These calculated values have been blurred a little, so none is exact.

Using approximate HSE06 hybrid DFT, we find that the migration barrier in all three dimensions for interstitial silver (Ag$_{\mathrm{i}}$) diffusion in CaF$_2$ (Fm$\bar{3}$m, fluorite-type, q=0, unpaired electrons: 1) is 1.23 eV.
For interstitial zinc (Zn$_{\mathrm{i}}$) diffusion in YF$_3$ (Pnma, orthorhombic, q=+2), approximate r2SCAN meta-GGA gives the migration energy barrier along the [0 1 0] direction as 1.1 eV.
As for interstitial bromine (Br$_{\mathrm{i}}$) diffusion in TiO$_2$ (P4$_2$/mnm, rutile, q=+1), the migration barrier in all three dimensions with approximate HSE06 hybrid DFT comes out at 1.1 eV.
The approximate r2SCAN meta-GGA prediction for the migration barrier in all three dimensions of interstitial tungsten (W$_{\mathrm{i}}$) diffusion in GaAs (q=+2, unpaired electrons: 2) (remark: The search reached its limit of time before it had tried every likely hop, so a lower path is likelier than usual; If the spin changes on the way, to 4 unpaired electrons, the barrier in r2SCAN could be as low as 1.17 eV; If the spin changes on the way, to 4 unpaired electrons, the barrier in HSE06 could be as low as 1.24 eV) is about 0.99 eV.
Checked the approximate HSE06 hybrid DFT migration energy barrier along the [0 0 1] direction for Mg migration by the vacancy mechanism in HfO2 (Pca21, polar orthorhombic, on Hf's site, paired with a vacancy of Hf, charge -6) (remark: The guest and the vacancy have formal charges of one sign, so they may repel, and be kept together only by the definition) and got 2.31 eV.
For the migration barrier in all three dimensions for interstitial lanthanum (La$_{\mathrm{i}}$) diffusion in ZnSe (q=+3), the approximate HSE06 hybrid DFT value is 1.02 eV.
The migration energy barrier along the [0 0 1] direction that approximate HSE06 hybrid DFT assigns to interstitial zinc (Zn$_{\mathrm{i}}$) diffusion in Si$_3$N$_4$ (P6$_3$/m, β-phase, q=0) is about 0.11 eV.
The approximate HSE06 hybrid DFT prediction for the migration barrier in all three dimensions of oxygen-vacancy-assisted migration of oxygen-site chlorine in Y$_2$O$_3$ (Ia$\bar{3}$, bixbyite, q=+3) is about 1.69 eV.
The entry for interstitial molybdenum (Mo$_{\mathrm{i}}$) diffusion in HfO$_2$ (P2$_1$/c, monoclinic, q=+2, unpaired electrons: 2) records the approximate HSE06 hybrid DFT migration energy barrier along the [1 0 1] direction as about 2.34 eV.
The approximate HSE06 hybrid DFT data give the migration barrier in all three dimensions for interstitial tantalum (Ta$_{\mathrm{i}}$) diffusion in CaF$_2$ (Fm$\bar{3}$m, fluorite-type, q=+2, unpaired electrons: 1) as about 3.2 eV.
Our approximate HSE06 hybrid DFT estimate of the migration barrier in all three dimensions for interstitial zirconium (Zr$_{\mathrm{i}}$) diffusion in LiTaO$_3$ (R3c, rhombohedral, q=+4) (remark: The r2SCAN search in the smaller supercell gave a path whose top lies 0.2 eV above this path's highest saddle in that same cell; In r2SCAN the search met a form with two or more host atoms on other elements' sites, 1.7 eV under the path's top) is about 4.38 eV.
In approximate HSE06 hybrid DFT, the migration barrier in the (0 0 1) plane associated with interstitial zinc (Zn$_{\mathrm{i}}$) diffusion in WSe$_2$ (P6$_3$/mmc, bulk 2H, q=0) is about 0.74 eV.
The table lists the approximate r2SCAN meta-GGA migration barrier in all three dimensions for interstitial chlorine (Cl$_{\mathrm{i}}$) diffusion in CdTe (q=-1) as 1.00 eV.
In the approximate r2SCAN meta-GGA description of aluminum-vacancy-assisted migration of aluminum-site boron in AlN (q=-3), the migration barrier in the (0 0 1) plane is 2.02 eV.
For a system consisting of interstitial ruthenium (Ru$_{\mathrm{i}}$) diffusion in Sc$_2$O$_3$ (Ia$\bar{3}$, bixbyite, q=+2) (remark: At the highest saddle the closed shell isn't the lowest electronic state; If the spin changes on the way, to 2 unpaired electrons, the barrier in r2SCAN could be as low as 3.01 eV; If the spin changes on the way, to 2 unpaired electrons, the barrier in HSE06 could be as low as 3.08 eV), the approximate r2SCAN meta-GGA migration barrier in all three dimensions is about 3.7 eV.
The short answer is that the approximate HSE06 hybrid DFT migration barrier in all three dimensions for La migration by the interstitial mechanism in Sc2O3 (Ia-3, bixbyite, charge +3) is 2.86 eV.
